Machine-learning estimates, not calculations

Nb3S4(10-10) on top of GaSb(110) by ML-estimated r2SCAN+rVV10 (remark: this method failed a lab check: work of separation) -> work of separation per unit area 0.98 J/m2
Pt2Ge(10-10) on top of HfSiS(001) by ML-estimated r2SCAN+rVV10 -> work of separation per unit area 1.21 J/m2
Bi(0001) on a LaOCl(001) substrate by ML-estimated r2SCAN+rVV10 (remark: this method failed a lab check: a work of adhesion's change between two substrates) -> interface separation energy 0.27 J/m2
TaAs2(20-1) on top of LaPb3(100) by ML-estimated r2SCAN+rVV10 -> work of separation per unit area 1.93 J/m2